formula	symmetry	system	method	remark	transition level above valence band (0/-1) [eV]
Cs2C2O4	P21/c	B on O's site	ML-r²SCAN with HSE06 band edges	further charges may be stable	3.61
SrZn$_2$(AsO$_4$)$_2$	P2$_1$/c	substitutional Sn impurity at the As site ($\mathrm{Sn_{As}}$)	ML-HSE06	further charges may be stable	1.76
Ba$_4$Cu$_2$Sc$_2$O$_9$	Fmmm	substitutional Cl impurity at the O site ($\mathrm{Cl_{O}}$)	ML-HSE06	further charges may be stable	2.13
LuNpO$_4$	P2/c	Np-on-Lu antisite ($\mathrm{Np_{Lu}}$)	ML-DD-RSH-CAM	further charges may be stable	3.31
SiSe2	P21/c	N on Si's site	ML-r²SCAN+rVV10 with HSE06 band edges	further charges may be stable	1.41
ordered AgGaTe$_{0.5}$Se$_{1.5}$	C2	substitutional O impurity at the Te site ($\mathrm{O_{Te}}$)	ML-HSE06	further charges may be stable	1.41
ScZn$_3$Fe$_2$Te$_2$As$_5$	P2$_1$/c	substitutional C impurity at the As site ($\mathrm{C_{As}}$)	ML-HSE06	further charges may be stable	0.07
chalcopyrite MgGeAs$_2$	-	substitutional Li impurity at the As site ($\mathrm{Li_{As}}$)	ML-HSE06	further charges may be stable	0.83
Ca4Te3S	P4/mmm	Te vacancy	ML-r²SCAN with HSE06 band edges	further charges may be stable	2.47
Li$_2$CaBr$_4$	Cmmm	Li-on-Ca antisite ($\mathrm{Li_{Ca}}$)	ML-r²SCAN with HSE06 band edges	further charges may be stable	1.36
Be$_2$V$_2$O$_7$	C2/c	vanadium vacancy ($\mathrm{Vac_{V}}$)	ML-HSE06	further charges may be stable	2.51
KNa2SbSe4	I-42m	K vacancy	ML-HSE06	further charges may be stable	0.51
MgP$_2$	P4$_3$2$_1$2	substitutional Si impurity at the P site ($\mathrm{Si_{P}}$)	ML-r²SCAN with HSE06 band edges	further charges may be stable	1.17
Ga$_6$Ge$_5$	R-3c	substitutional Mg impurity at the Ge site ($\mathrm{Mg_{Ge}}$)	ML-DD-RSH-CAM	further charges may be stable	0.04
ZnSO$_4$	P2/c	substitutional Nb impurity at the S site ($\mathrm{Nb_{S}}$)	ML-HSE06	further charges may be stable	3.00
Sr8PtSi2O14	C2	Al on Si's site	ML-r²SCAN with HSE06 band edges	further charges may be stable	0.95
RbNdMo2O8	Pbcn	Al on Nd's site	ML-HSE06	further charges may be stable; 4f levels left out	4.97
Ge$_3$N$_4$	P6$_3$/m	substitutional B impurity at the Ge site ($\mathrm{B_{Ge}}$)	ML-PBE0	further charges may be stable	1.03
PtZr$_7$O$_{16}$	P1	O-on-Zr antisite ($\mathrm{O_{Zr}}$)	ML-HSE06	further charges may be stable	1.54
Ca$_4$Sb$_2$O	I4/mmm	substitutional C impurity at the O site ($\mathrm{C_{O}}$)	ML-HSE06	further charges may be stable	0.50
C$_7$HClKNO$_4$	P2$_1$/c	K vacancy ($\mathrm{V_{K}}$)	ML-r²SCAN with HSE06 band edges	further charges may be stable	1.02
SnB$_4$O$_7$	Pmn2$_1$	substitutional Be impurity at the B site ($\mathrm{Be_{B}}$)	ML-r²SCAN with HSE06 band edges	further charges may be stable	0.89
AgLiHgSiS$_4$	P1	Li vacancy ($\mathrm{V_{Li}}$)	ML-r²SCAN with HSE06 band edges	further charges may be stable	0.39
SrSe3	P-421m	Sb on Se's site	ML-DD-RSH-CAM	further charges may be stable	1.07